Approximate values: calculated results with some random noise added.

For the niobium–calcium complex (Nb_Zr–Ca_Zr) in m-ZrO2, we find the approximate HSE06 hybrid DFT metastable (0/-1) acceptor level above the valence band to be 0.95 eV.
As for the vacancy–titanium complex (V_Hf–Ti_Hf) in zircon-type HfSiO4 (remark: Ti_Hf–v_Hf(-4) may not be converged), the metastable (-3/-4) transition level above the valence band with approximate HSE06 hybrid DFT comes out at 2.3 eV.
Note that the approximate HSE06 hybrid DFT metastable (0/-1) acceptor level above the valence band for the yttrium–nitrogen complex (Y_Zr–N_O) in baddeleyite (ZrO2) is about 2.32 eV.
With the approximate r2SCAN meta-GGA functional, the metastable (+3/+2) triple donor level above the valence band for an oxygen divacancy (V_O–V_O) in o-HfO2 (Pca2_1) works out to about 2.70 eV.
For the metastable (+1/0) donor level above the valence band of the hydrogen–silicon complex (H_i–Si_Hf) in HfO2 (Pca2_1), approximate HSE06 hybrid DFT yields about 4.69 eV.
With exchange and correlation described by approximate r2SCAN meta-GGA, the metastable (0/-1) acceptor level above the valence band for the carbon–boron complex (C_i–B_C) in 4H-SiC is about 2.29 eV.
If approximate r2SCAN meta-GGA is used for the silicon–silicon complex (Si_Hf–Si_Hf) in m-HfO2, the resulting metastable (-1/-2) double acceptor level above the valence band is about 3.73 eV.
The predicted metastable (+3/+2) triple donor level above the valence band for the hydrogen–nitrogen complex (H_i–N_O) in wurtzite ZnO (P6_3mc), using approximate HSE06 hybrid DFT, is 0.45 eV.
Question: For Ge on Y's site next to Ge on Y's site in cubic Y2O3 (Ia-3), what is the metastable (+2/+1) double donor level above the valence band in approximate HSE06 hybrid DFT? Answer: about 3.9 eV.
For the metastable (+1/0) donor level above the valence band for the nitrogen–carbon complex (N_O–C_O) in monoclinic HfO2 (P2_1/c) (remark: a level of C_O–N_O may be missing), the approximate HSE06 hybrid DFT value is 3.7 eV.
Question: For the germanium–carbon complex (Ge_Ga–C_O) in β-Ga2O3 (C2/m), what is the metastable (+4/+3) transition level above the valence band in approximate HSE06 hybrid DFT? Answer: about 1.23 eV.
Estimated metastable (0/-1) acceptor level above the valence band for Ge on Si's site next to interstitial H in 4H-SiC (P63mc) (approximate r2SCAN meta-GGA): 0.5 eV.
The approximate HSE06 hybrid DFT result for the metastable (0/-1) acceptor level above the valence band of the scandium–lanthanum complex (Sc_Hf–La_Hf) in ZrHfO4 (Pc, an ordered alloy) (remark: the host may rearrange around La_Hf–Sc_Hf(0)) is about 1.39 eV.
